O<sub>20</sub>S<sub>3</sub>Te<sub>6</sub> in Pmn2<sub>1</sub>, orthorhombic
functional: ML-HSE06
predicted band gap: 4.59 eV

HgZn3Se4 in Amm2, at 300 K
functional: ML-r²SCAN+rVV10
κ<sub>lat</sub> without phonon-isotope scattering: 2.50 W/mK

CaO<sub>2</sub>Se in R-3m, rhombohedral, (21-34) surface plane, from the bulk band edges
functional: ML-r²SCAN+U
IP: 5.15 eV

film of hexagonal BeO(10-10) on monoclinic Ga<sub>2</sub>O<sub>3</sub>(100)
functional: ML-r²SCAN+rVV10 with HSE06 band edges
barrier height for holes going from BeO to Ga<sub>2</sub>O<sub>3</sub>: -0.24 eV